Estimates, from a fitted model

# ML-estimated volume per atom [Å³]; ML-estimated formation enthalpy [eV/atom]; ML-estimated highest optical phonon frequency [cm⁻¹]
Y(CrTe)3 23.0, -0.65, 260
Te2F 24.9, -0.83, 260
BaTmCu4O7 (P31c) 12.87, -1.77, 670
AuBr5O14 15.55, -0.02, 960
Cl2Ga2GeH6 16.61, -0.34, 2000
Na3Ni2Au6O12F 12.54, -0.80, 650
CeH0.92Cl0.04F1.96 13.75, -3.19, 990
Ba6CaSn(BO3)6 14.07, -3.00, 1300
FePr2NaO6 12.33, -2.73, 660
La2Rb10C6Cl2O13 20.9, -2.01, 1500
NaTa2F12 14.49, -3.31, 760
Ba2CuCl2O2 20.1, -2.42, 480
In2Te2I2SO11 17.22, -1.34, 1000
GaZn2KO3F2 13.87, -2.31, 810
AlHo2B6 10.72, -0.62, 1000
Ag3In5Ce2 23.7, -0.40, 170